Task: estimate the ML-DFT-r2SCAN result for the (1 0 0) surface of Sr₂MgAg₂ (P4/mbm).
Answer: workfunction 2.92 eV

Task: estimate the ML-DFT-HSE06 result for the As vacancy (VAs) in Cs₃K₂RbAs₂ (F4̄3m) (remark: further charges may be stable).
Answer: ε(0/1−) − Ev 1.54 eV

Q: What does ML-r2SCAN+rVV10 give for the (101̄7) surface of Rb₄CaTi₂Be₂As₆ (R3)?
A: The VBM depth below vacuum is 3.18 eV.

Task: estimate the ML-r2SCAN+rVV10 result for GdNiGe₂ (Cmcm).
Answer: incompressibility 114 GPa

Q: What does ML-DFT-r2SCAN give for Cu₁₅Se₈ (Pmn2₁)?
A: The plasma frequency is 1.51 eV.

Task: estimate the ML-DFT-r2SCAN result for Mg₂CoIr₅Ge₂ (Imm2).
Answer: incompressibility 214 GPa

Task: estimate the ML-r2SCAN with hybrid band edges result for an a-Nb₀.₉Hf₀.₁O₂.₄₅/SiGe stack (remark: a learned potential made the glass; this method failed a lab check).
Answer: ΔEc (Nb₀.₉Hf₀.₁O₂.₄₅ relative to SiGe) 0.49 eV

Q: What does an ML model of a dielectric-dependent hybrid + spin-orbit coupling give for the Bi₀.₅Y₀.₅InO₃/BiSc₀.₇₅Al₀.₂₅O₃ interface, coherently strained to (001)-oriented SrTiO₃ (remark: this method failed a lab check)?
A: The ΔEv (Y₀.₅Bi₀.₅InO₃ relative to BiAl₀.₂₅Sc₀.₇₅O₃) is 0.10 eV.

Task: estimate the ML-DFT-r2SCAN result for SrAlAgHg2S7 (R-3m).
Answer: electron effective mass m* 0.46 m0

Q: What does ML-r2SCAN+rVV10 give for glassy Si–Sr–K–P–O (21.2 at.% Si, 11.6 at.% Sr, 3.5 at.% K, 2.3 at.% P and 61.5 at.% O) (remark: a learned potential made the glass)?
A: The mass per unit volume is 3.10 g/cm^3.

Task: estimate the ML-DFT-r2SCAN result for Ga and Ba on each other's sites in BaAgIn2Ga (Pba2) (charge: 0).
Answer: formation energy of a close antisite pair 2.53 eV

Q: What does ML-DFT-PBEsol give for RbBiGeTeSe₇ (Ima2)?
A: The shear modulus G is 9.7 GPa.

Task: estimate the ML-DFT-r2SCAN result for CdRh₂Se₄ (Fd3̄m) (remark: without LO-TO splitting).
Answer: maximum zone-center phonon frequency (no LO-TO splitting) 261 1/cm

Task: estimate the ML-DFT-HSE06 result for N on O's site in NiO (Fm-3m) (remark: further charges may be stable).
Answer: ε(1+/0) − Ev 0.55 eV

Task: estimate the ML-DFT-r2SCAN result for TeCuSi (P6₃/mmc).
Answer: predicted energy band gap 0.00 eV

Q: What does ML-r2SCAN+rVV10 give for PtAl(100) [P2₁3]/AlInAs₂(100) [P4̄m2] [zincblende (110)] (remark: this method failed a lab check)?
A: The ideal work of separation (W_sep) is 1.42 J/m2.

Q: What does ML-r2SCAN+rVV10 with HSE06 band edges give for the Ru(0001)/monolayer PtTe₂ contact (remark: this method failed a lab check)?
A: The n-type Schottky barrier height is 1.03 eV.

Task: estimate the ML-r2SCAN+rVV10 result for Pd(100) [Fm3̄m]/W(110) [Im3̄m] (remark: this method failed a lab check).
Answer: ideal work of separation (W_sep) 5.34 J/m2

Task: estimate the ML-DFT-r2SCAN result for Sc4TeO8 (C2/c) (at 300 K).
Answer: lattice thermal conductivity without isotope scattering 5.5 W/(m K)

Task: estimate the ML model of a dielectric-dependent hybrid + spin-orbit coupling result for the β-AlGa₀.₇₅In₀.₂₅O₃/β-AlGa₀.₅In₀.₅O₃ interface, coherently strained to (010)-oriented β-Al₁.₅In₀.₂₅Ga₀.₂₅O₃ (remark: this method failed a lab check).
Answer: ΔEc (β-AlIn₀.₅Ga₀.₅O₃ relative to β-AlIn₀.₂₅Ga₀.₇₅O₃) -0.64 eV

Task: estimate the ML-r2SCAN+rVV10 result for amorphous Ge6Te81Se13 (remark: a learned potential made the glass).
Answer: elastic modulus (E) 18.4 GPa

Q: What does ML-DFT-r2SCAN give for Ba₃GdLuS₆ (R3̄c)?
A: The mean κ_lat at room temperature with no phonon–isotope scattering (r2SCAN phonon BTE) is 2.14 W/(m K).

Task: estimate the ML-DFT-r2SCAN result for Sc₂GaGe (C2/m).
Answer: plasma frequency 3.18 eV

Q: What does ML-DFT-r2SCAN give for a dilute solid solution of rhodium in iridium (Im3̄m)?
A: The solution energy relative to the elemental solute is -0.07 eV.

Q: What does ML-r2SCAN+rVV10 give for amorphous Fe51Ge30Na14B5 oxide (remark: a learned potential made the glass)?
A: The elastic modulus (E) is 70 GPa.

Task: estimate the ML-DFT-r2SCAN result for KZn₄Sb₃O₁₂ (C2).
Answer: electron effective mass m* 0.32 m0

Task: estimate the ML-DFT-r2SCAN result for the (0 0 1) surface of Mg₃Mo₂O₇ (P2₁2₁2).
Answer: E_ads of H₂O (r2SCAN) -1.16 eV

Q: What does ML-DFT-r2SCAN give for manganese monogermanide (P1)?
A: The shear modulus G is 45.6 GPa.

Q: What does ML-r2SCAN+rVV10 with HSE06 band edges give for C2/m Lu2Si2O7(110) on P63/mmc WSe2(0001)?
A: The ΔEv (Lu₂Si₂O₇ relative to WSe₂) is -2.83 eV.

Task: estimate the ML-DFT-r2SCAN result for a HfV electrode on a-HfSiO₄ (remark: a learned potential made the glass).
Answer: unrelaxed W_sep 2.91 J/m2

Q: What does ML-DFT-r2SCAN give for Sc₂Si₄O₁₁ (P1̄)?
A: The electron effective mass m* is 9.8 m0.

Q: What does ML-r2SCAN+rVV10 with HSE06 band edges give for Y₂GeO₅(201̄) [C2/c] on a Mg₃Sb₂(101̄1) [P3̄m1] substrate?
A: The ΔEv (Y₂GeO₅ relative to Mg₃Sb₂) is -4.41 eV.